Within ML-r2SCAN+rVV10, amorphous Hf61Ge28La6Fe5 oxide (remark: a learned potential made the glass) is found to have a gravimetric density of 7.6 g/cm3.

Ga2(CO3)2(O2) in Pbam was studied in ML-r2SCAN+rVV10, where its estimated E_g equals 3.6 eV.

The (0001) surface of rhombohedral Ca2TeI2 in R-3m was studied in ML-r2SCAN+rVV10, where its ionization potential (IP) equals 6.3 eV.

The (113) surface of tetragonal Al5Fe4Mn in P4/mmm was studied in an ML model of the study of adsorption in HSE06 (starting from r2SCAN's structures), where its energy of adsorption of OH from the Heyd–Scuseria–Ernzerhof (HSE06) functional equals -0.9 eV.

rhombohedral Ni7Fe21Ga12 in R-3m was studied in ML-GGA-PBEsol, where its estimated E_g equals 0.0 eV.

The (101) surface of orthorhombic Cu3NiLa4 in Pmm2 was studied in ML-r²SCAN, where its work function φ equals 2.6 eV.

Within ML-r²SCAN, orthorhombic W3Mn6Ti3C2 in Pmmm is found to have a bulk elastic modulus of 176 GPa.

monoclinic BiYNa2Te4 in P2/m (temperature: 300) was studied in ML-r2SCAN+rVV10, where its isotope-pure κ_ph at room temperature, averaged over directions (BTE, r2SCAN) equals 1.5 W/m·K.

Within ML-r2SCAN+rVV10, LaSm3Ag4O8 in I4/m is found to have a bulk elastic modulus of 106 GPa.

Within ML-HSE06 + spin-orbit coupling, the Ge–InGaP (In content 18.75%) heterointerface (substrate: GaAs(110)) (remark: this method failed a lab check) is found to have a VBO (Ge − In0.1875Ga0.8125P) of 0.9 eV.

Within ML-r²SCAN, the (31-1) surface of monoclinic Zn2ScO6P in C2/c is found to have an ionization potential (IP) of 7.0 eV.

Within ML-r²SCAN, the (113) surface of orthorhombic Ga4Au2Cu in Fmmm is found to have a work function φ of 4.4 eV.

K6LaIrTa6O21 in R-3 was studied in ML-r²SCAN, where its isotope-pure κ_ph at room temperature, averaged over directions (BTE, r2SCAN) equals 4 W/m·K.

Within ML-r2SCAN+rVV10, hexagonal SnCuGd3S7 in P63 is found to have a bulk elastic modulus of 63 GPa.

rhombohedral In2LaGaSe6 in R3 was studied in ML-r2SCAN+U and HSE06, where its ε(0) equals 21.

a TiAl(101) coating on Y2O3(110) (bixbyite structure) was studied in ML-r2SCAN+rVV10 (remark: this method failed a lab check), where its work of separation (WoS) equals 1.5 J m⁻².